Within ML-HSE06 hybrid DFT, MgMnZrO4 [Imma] is found to have a predicted band gap of 3.44 eV.